Compound  Symmetry  Case  Functional  Remark  Result
Si–B–O–N glass (31.9 at.% Si, 4.8 at.% B, 48.1 at.% O and 15.2 at.% N)  -  -  ML-r2SCAN+rVV10  a learned potential made the glass  density 2.36 g/cm³
Na$_2$PuS$_3$  C2/m  (11-1) surface plane  ML-r2SCAN+rVV10  -  ionization potential 5.00 eV
Ti17Mn3Ga12  Amm2  -  ML-r2SCAN  -  predicted band gap 0.00 eV
crystalline W$_{3}$MoN$_{4}$ on Al$_{2}$O$_{3}$, with 2 interfacial O atoms per nm²  -  -  ML-r2SCAN  a learned potential made the glass; this method failed a lab check  effective work function 4.91 eV
Ga$_{3}$CrO$_{6}$  R-3  -  ML-r2SCAN  -  bulk modulus 231 GPa
W$_{18.7}$Sn$_{7.4}$Zn$_{1.4}$O$_{72.5}$ glass  -  -  ML-r2SCAN  a learned potential made the glass  static dielectric constant 10.8
WSnLiNaN$_{4}$  I-4  -  ML-r2SCAN+rVV10  -  mean electron mass 0.64 electron masses
AuCsPSeO$_{2}$  P2$_{1}$3  -  ML-r2SCAN+rVV10  -  hole mass 4.5 m_e
SrGe$_{6}$In$_{2}$  P4/mmm  -  ML-r2SCAN  -  predicted band gap 0.00 eV
WAc$_{2}$Ca$_{3}$I$_{3}$N$_{5}$  P2$_{1}$  point defect N$_{i}$  ML-HSE06  further charges may be stable  transition level above valence band (0/-1) 1.78 eV
Mg$_{3}$Sr$_{2}$F$_{10}$  C2/m  point defect O$_{F}$  ML-r2SCAN with HSE06 band edges  further charges may be stable  transition level above valence band (0/-1) 4.42 eV
Si–Al–Y–In–O–N glass (19.8 at.% Si, 10.5 at.% Al, 6.9 at.% Y, 3.2 at.% In, 38.2 at.% O and 21.5 at.% N)  -  -  an ML model of a learned potential  -  density 3.49 g/cm³
SiAsSeS glass (atomic ratio Si:As:Se:S = 7:27:15:51)  -  -  ML-r2SCAN+D3  a learned potential made the glass  formation energy -0.15 eV/atom
K$_{5}$Ge$_{9}$P$_{15}$Pb$_{6}$  Pmc2$_{1}$  (121) slab, from the bulk band edges  ML-HSE06  -  ionization potential 4.48 eV
Nb$_{9}$Zr$_{4}$Te$_{25}$  Pmmn  -  ML-r2SCAN+rVV10  -  predicted band gap 0.00 eV
SrSb$_{2}$O$_{6}$ (11-20) on top of BiNbO$_{4}$ (010)  -  -  ML-r2SCAN+rVV10  this method failed a lab check  work of separation 0.96 J/m²
Ni$_{2}$In$_{12}$Ca$_{3}$Sr$_{3}$P$_{12}$  Imm2  -  ML-r2SCAN  -  predicted band gap 0.06 eV
Si$_{19.5}$Al$_{9}$B$_{7.6}$O$_{63.9}$ glass  -  -  ML-r2SCAN+rVV10  a learned potential made the glass  formation energy -2.91 eV/atom
a-SiO$_{2}$/TlO_x/a-HfO$_{2}$ (10.9×10¹⁴ Tl atoms/cm² in the interlayer)  -  -  ML-r2SCAN  a learned potential made the glass; this method failed a lab check; the HfO2 is largely crystalline  threshold shift -1.157 V
Sn$_{6}$Al$_{2}$Hg$_{3}$I$_{16}$H$_{8}$  P-1  -  ML-HSE06+D3  -  predicted band gap 2.46 eV
Bi$_{6}$Rh$_{7}$Y$_{4}$  Im-3m  -  ML-r2SCAN  -  shear modulus 47.5 GPa
P-4m2 HgCdTe2(100) [zincblende (110)] on Fm-3m Cu(100)  -  -  ML-r2SCAN+rVV10  this method failed a lab check  work of separation 1.45 J/m²
Si–B–Al–O–N glass (20.1 at.% Si, 12.1 at.% B, 9.6 at.% Al, 29.1 at.% O and 29.1 at.% N)  -  -  ML-r2SCAN+rVV10  a learned potential made the glass  density 2.62 g/cm³
TaGaSrO$_{5}$  C2/c  point defect Li$_{Sr}$, at the chemical potential limit most favorable to the defect  ML-r2SCAN with HSE06 band edges  further charges may be stable  formation energy with Fermi level in mid gap 0.99 eV